Learned estimates of DFT results for possibly hypothetical materials

YAuGe (P6$_3$mc, no. 186), (11-20) face
functional: ML-RPBE
DFT (RPBE) adsorption energy for H*: -0.29 eV

CaAl$_2$HfO$_6$ (Pbca, no. 61), (001) face
functional: ML-r²SCAN
ionization energy: 6.61 eV

stack with a mixed oxide of boron (50%) and holmium (50%) between amorphous SiO$_2$ and amorphous HfO$_2$
functional: ML-r²SCAN
remark: a learned potential made the glass; this method failed a lab check; the HfO2 is largely crystalline
threshold-voltage change (ΔV$_{TH}$): -0.237 V

AgCd$_2$GaTe$_4$ (P-3m1, no. 164), silver diffusing interstitially, ion charge: 1, path: the easiest
functional: ML-HSE06 on a learned potential's paths
migration energy: 0.21 eV

Cu$_2$GdGaO$_4$ (P-3m1, no. 164)
functional: ML-r²SCAN
electronic part of the relative permittivity (ε$_{el}$): 5.18

amorphous Si65La21Mg14 oxide
functional: ML-r²SCAN
remark: a learned potential made the glass
ΔE$_{form}$: -3.10 eV/atom

LiScO$_2$ (lithium scandium oxide) (I4$_1$/amd, no. 141)
functional: ML-r2SCAN+rVV10
E$_{form}$: -3.30 eV/atom

RuAl(110) on SnO2(101) (rutile structure)
functional: ML-r2SCAN+rVV10 with HSE06 band edges
Φ$_{Bn}$: -0.13 eV

Mn2MgPd2 (R-3)
functional: ML-r²SCAN
resistivity ρ at 300 K: 21.6 μΩ-cm

Ca2ScSbO6 (P21/c), interstitial H, in the growth that favours it most
functional: ML-r2SCAN with HSE06 band edges
remark: further charges may be stable
ΔH$_f$ (E$_F$ = E$_{VBM}$ + E$_g$/2): 1.05 eV

amorphous Ni–Fe–Y (57 at.% Ni, 24 at.% Fe and 19 at.% Y)
functional: ML-r²SCAN
remark: a learned potential made the glass
per-atom formation energy: -0.10 eV/atom

Im-3m Nb(100) on Pnma Mg2SiO4(010)
functional: ML-r2SCAN+rVV10 with HSE06 band edges
remark: this method failed a lab check
Φ$_{Bn}$: 1.83 eV

monoclinic As$_2$Te$_3$(100)/CuSnS$_2$(101) [I-42d], fit 2
functional: ML-r2SCAN+rVV10
remark: this method failed a lab check
ideal work of separation: 0.35 J m⁻²

NbMnRuGe (F-43m, no. 216)
functional: ML-r²SCAN
resistivity ρ at 300 K: 39.8 μΩ-cm

Cu(111) on an Y$_2$SiO$_5$(−111) (X2 oxyorthosilicate structure) substrate
functional: ML-r2SCAN+rVV10 with HSE06 band edges
Φ$_{Bn}$: 3.05 eV

chalcopyrite Ga$_{0.5}$Al$_{0.5}$N, $\mathrm{Pr_{Ga}}$, in the growth limit that most favours this defect
functional: ML-r2SCAN with HSE06 band edges
remark: further charges may be stable
ΔH$_f$ (E$_F$ = E$_{VBM}$ + E$_g$/2): 3.18 eV

amorphous WYON (26.3 at.% W, 5.4 at.% Y, 31.4 at.% O and 36.9 at.% N)
functional: ML-r2SCAN+rVV10
remark: a learned potential made the glass
per-atom formation energy: -1.58 eV/atom

amorphous Si-Ti-O (cation ratio Si:Ti = 78:22)
functional: ML-r²SCAN
remark: a learned potential made the glass
ΔE$_{form}$: -2.94 eV/atom

Li$_2$BaMnV$_2$O$_8$ (P-3, no. 147)
functional: ML-r2SCAN+U
E$_{form}$: -2.63 eV/atom

Al$_{0.9375}$In$_{0.0625}$P/Ga$_{0.9375}$In$_{0.0625}$P on GaAs(001)
functional: ML-HSE06 + spin-orbit coupling
remark: this method failed a lab check
VBM of In$_{0.0625}$Al$_{0.9375}$P relative to In$_{0.0625}$Ga$_{0.9375}$P: -0.56 eV

CsRb$_2$F$_3$ (Immm, no. 71)
functional: ML-HSE06
estimated energy gap: 7.33 eV

Ge$_3$As$_3$P (I2$_1$3, no. 199), (100) face
functional: ML-r2SCAN+rVV10
ionization energy: 5.12 eV

La4CrNi3Se20 (P4/mmm)
functional: ML-HSE06
estimated energy gap: 0.00 eV

AlSr3MoO6 (R-3c)
functional: ML-r²SCAN
effective mass of electrons: 0.73 m_e

VS$_2$/α-In$_2$Se$_3$ monolayer (octahedral In down)
functional: ML-r2SCAN+rVV10 with HSE06 band edges
remark: this method failed a lab check
Φ$_{Bn}$: 0.24 eV

CsF·2H$_2$O (Pmc2$_1$, no. 26)
functional: ML-r²SCAN
electronic contribution to the dielectric constant from r2SCAN: 2.09

amorphous Hf82Si14N4 oxynitride with 50% N
functional: ML-r2SCAN+rVV10
remark: a learned potential made the glass
elastic modulus: 161 GPa

Na2Sn2Se5 (Pbca), neutral Se vacancy, Se-rich
functional: ML-r2SCAN+rVV10
formation enthalpy: 1.13 eV

SrY$_2$S$_3$ (P-3m1, no. 164)
functional: ML-HSE06
estimated energy gap: 0.00 eV

ordered ZrSn$_{0.5}$Si$_{0.5}$Se (Immm, no. 71)
functional: ML-r²SCAN
modulus of rigidity: 65 GPa

amorphous yttrium boron oxide (Y$_{0.74}$B$_{0.26}$O$_{1.5}$)
functional: ML-r²SCAN
remark: a learned potential made the glass
total dielectric constant (electronic + ionic): 15.3

NaGeSbO$_5$ (C2/c, no. 15), $\mathrm{v_{Na}}$, in the growth limit that most favours this defect
functional: ML-r2SCAN with HSE06 band edges
remark: further charges may be stable
ΔH$_f$ (E$_F$ = E$_{VBM}$ + E$_g$/2): 1.49 eV